Estimated by a model fitted to DFT

ML-r2SCAN+rVV10 predicts that orthorhombic AuSn₄(010) on top of cubic PmPo(100) has an ideal work of separation (W_sep) of 1.14 J m⁻².

ML-r2SCAN+rVV10 gives cubic GaAs(110) on top of cubic Rb₂O(110) an ideal work of separation (W_sep) of 0.48 J m⁻².

ML-r2SCAN+rVV10 predicts that tetragonal Ti₅Se₄(110) on top of hexagonal YGa₂(10-11) has an ideal work of separation (W_sep) of 1.22 J m⁻².

ML-r2SCAN+rVV10 gives cubic Fe(100) on top of hexagonal LaCu₂(0001) an ideal work of separation (W_sep) of 2.78 J m⁻².

ML-r2SCAN+rVV10 predicts that orthorhombic Fe₃C(010) on top of orthorhombic NiGe(001) has an ideal work of separation (W_sep) of 3.34 J m⁻².

ML-r2SCAN+rVV10 gives the interface between AgMg(110) and Bi₂O₃(−101) (remark: this method failed a lab check: a work of adhesion's change between two substrates) a separation work of 1.04 J m⁻².

ML-r2SCAN+rVV10 predicts that Pm-3m ZrIr3(100) on I41/a SrMoO4(001) (remark: this method failed a lab check: work of separation) has an ideal work of separation (W_sep) of 1.71 J m⁻².

ML-r2SCAN+rVV10 predicts that rhombohedral Ba₂NF(10-14) on top of tetragonal InGaP₂(100) [zincblende (110)] has an ideal work of separation (W_sep) of 0.95 J m⁻².

ML-r2SCAN+rVV10 gives monoclinic Ni₃Sn₄(100) on top of tetragonal FePt(100) an ideal work of separation (W_sep) of 3.66 J m⁻².

ML-r2SCAN+rVV10 predicts that AlB2-type ThNi₂(0001) on top of high-temperature BaGeO₃(001) (remark: this method failed a lab check: work of separation) has an ideal work of separation (W_sep) of 0.94 J m⁻².

ML-r2SCAN+rVV10 gives Fm-3m DyH2(110) on Ama2 Sr2SnS4(010) (remark: this method failed a lab check: work of separation) an ideal work of separation (W_sep) of 0.9 J m⁻².

ML-r2SCAN+rVV10 predicts that L12-ordered CuAu₃(110) on top of cubic Si(100) (remark: this method failed a lab check: work of separation) has an ideal work of separation (W_sep) of 2.87 J m⁻².